Estimates from a network trained on simulations for materials that may not exist.

According to ML-r2SCAN with HSE06 band edges, the Er2Pt/InAs(001) interface (remark: this method failed a lab check; 4f levels left out) has an Ec − EF at the interface of -0.6 eV.

At the ML-r2SCAN with HSE06 band edges level, the Ti3Ga/O-terminated diamond(001) interface (remark: this method failed a lab check) shows an Ec − EF at the interface of 2.9 eV.

At the ML-r2SCAN with HSE06 band edges level, ScGe on diamond(001) (remark: this method failed a lab check) shows an Ec − EF at the interface of 4.0 eV.

According to ML-r2SCAN with HSE06 band edges, the YPt3/ZnO(000-1) interface (remark: this method failed a lab check) has an Ec − EF at the interface of 0.1 eV.

According to ML-r2SCAN with HSE06 band edges, the Mo3Ge/CdSe(000-1) interface (remark: this method failed a lab check) has an Ec − EF at the interface of 0.2 eV.

According to ML-r2SCAN with HSE06 band edges, the AuGa/Si(110) interface, with segregated Ge (remark: this method failed a lab check) has an Ec − EF at the interface of 0.7 eV.

According to ML-r2SCAN with HSE06 band edges, the CrB/InGaP2(001) interface (remark: this method failed a lab check) has an Ec − EF at the interface of 0.8 eV.

According to ML-r2SCAN with HSE06 band edges, the RuAl/β-Ga2O3(100) interface (remark: this method failed a lab check) has an Ec − EF at the interface of 0.2 eV.

At the ML-r2SCAN with HSE06 band edges level, the TiIr/Si(001) interface, with segregated Se (remark: this method failed a lab check) shows an Ec − EF at the interface of 0.3 eV.

According to ML-r2SCAN with HSE06 band edges, the Pd3B/Ge(111) interface (remark: this method failed a lab check) has an Ec − EF at the interface of 0.7 eV.

According to ML-r2SCAN with HSE06 band edges, the NbRh3/diamond(111) interface (remark: this method failed a lab check) has an Ec − EF at the interface of 4.2 eV.

According to ML-r2SCAN with HSE06 band edges, Hf3Rh5 on ZnTe(001) (remark: this method failed a lab check) has an Ec − EF at the interface of 1.2 eV.

At the ML-r2SCAN with HSE06 band edges level, the Er2Pt/GaN(0001) interface (remark: this method failed a lab check; 4f levels left out) shows an Ec − EF at the interface of 0.9 eV.

At the ML-r2SCAN with HSE06 band edges level, Zr2Cu on AlN(000-1) (remark: this method failed a lab check) shows an Ec − EF at the interface of 1.2 eV.

At the ML-r2SCAN with HSE06 band edges level, the ZrSi/β-Ga2O3(100) interface (remark: this method failed a lab check) shows an Ec − EF at the interface of 0.1 eV.

At the ML-r2SCAN with HSE06 band edges level, the V2AlC/β-Ga2O3(100) interface (remark: this method failed a lab check) shows an Ec − EF at the interface of 0.1 eV.